Output of a DFT surrogate for known or invented materials (not first-principles results):

Within ML-r²SCAN+D3, non-crystalline GeSbS (atomic ratio Ge:Sb:S = 16:4:80) (remark: a learned potential made the glass) is found to have an estimated band gap Eg excluding band-tail states of 2.3 eV.
amorphous Ge12Ga15Te73 was studied in ML-r²SCAN+D3 (remark: a learned potential made the glass), where its estimated band gap Eg excluding band-tail states equals 1.0 eV.
Within ML-r²SCAN+D3, non-crystalline GaTeSe (atomic ratio Ga:Te:Se = 33:6:61) (remark: a learned potential made the glass) is found to have an estimated band gap Eg excluding band-tail states of 1.7 eV.
non-crystalline GeSiAsTe (atomic ratio Ge:Si:As:Te = 12:3:21:64) was studied in ML-r²SCAN+D3 (remark: a learned potential made the glass), where its estimated band gap Eg excluding band-tail states equals 1.0 eV.
non-crystalline GeSiAsTe (atomic ratio Ge:Si:As:Te = 39:12:4:45) was studied in ML-DFT-HSE06 (remark: a learned potential made the glass), where its estimated band gap Eg excluding band-tail states equals 1.3 eV.
Within ML-DFT-HSE06, non-crystalline GaAsTeS (atomic ratio Ga:As:Te:S = 26:4:39:31) (remark: a learned potential made the glass) is found to have an estimated band gap Eg excluding band-tail states of 1.6 eV.
Within ML-DFT-HSE06, non-crystalline SiAsTe (atomic ratio Si:As:Te = 5:12:83) (remark: a learned potential made the glass) is found to have an estimated band gap Eg excluding band-tail states of 1.2 eV.
Within ML-r²SCAN+D3, amorphous Ga13Si4Te60S23 (remark: a learned potential made the glass) is found to have an estimated band gap Eg excluding band-tail states of 1.0 eV.
Within ML-DFT-HSE06, non-crystalline Si–Mg–O–N (26 at.% Si, 14 at.% Mg, 48 at.% O and 12 at.% N) (remark: a learned potential made the glass) is found to have an estimated bandgap with tail states of 4.5 eV.
non-crystalline Y–Al–Si–O (14.1 at.% Y, 14.1 at.% Al, 9.9 at.% Si and 62 at.% O) was studied in ML-DFT-r2SCAN (remark: a learned potential made the glass), where its estimated bandgap with tail states equals 4.5 eV.
amorphous Al43Si24Ti22La11 oxide was studied in ML-DFT-HSE06 (remark: a learned potential made the glass), where its estimated bandgap with tail states equals 4.6 eV.
Within ML-DFT-HSE06, amorphous S82La9Sc5Y4 oxide (remark: a learned potential made the glass) is found to have an estimated bandgap with tail states of 5.5 eV.